W3Ti electrode on HfSiO4 by ML-DFT-r2SCAN (remark: a learned potential made the glass) → work of separation W_sep without relaxation 2.3 J/m²
Cs2Np2Te6WAu in #62 by ML-r2SCAN+rVV10 → mh* 1.6 m₀
TiSrSiO5 in #15, Cl-on-O substitution, at the defect's most favorable μ limit by ML-r2SCAN with HSE06 band edges (remark: further charges may be stable) → energy of defect formation with the Fermi level at the gap centre -0.2 eV
In9Ag2Eu3 in #71, (013)-oriented surface by ML-DFT-r2SCAN → work function φ 3.8 eV
Hg0.625Zn0.0625Mg0.3125S/MgS0.75Te0.25 on CdS(001) by ML-HSE06+SOC (remark: this method failed a lab check) → valence-band offset (Hg0.625Zn0.0625Mg0.3125S minus MgS0.75Te0.25) -0.1 eV
SnIr2O7 in C2221 by ML-r2SCAN+rVV10 → estimated Eg 0.0 eV
amorphous 41.7La2O3–32.2Ta2O5–26.1PbO (mol%) by ML-r2SCAN with HSE06's shift (remark: a learned potential made the glass; this method failed a lab check) → estimated band gap energy by the Tauc method 4.3 eV
Sn3Li7 in #11 by ML-DFT-r2SCAN → plasma energy ħω_p 3.4 eV
lithium niobate in #29 by ML-DFT-PBEsol → E_f -2.6 eV per atom
amorphous Si0.73Ta0.27O1.252N0.589 by ML-DFT-r2SCAN (remark: a learned potential made the glass) → per-atom formation energy -2.2 eV per atom
CoMoSc4 in #65, (100)-oriented surface by ML-DFT-r2SCAN → work function φ 3.2 eV
Sn2Tl2O7 in #12, (10-1)-oriented surface by ML-DFT-r2SCAN → ionisation energy 7.2 eV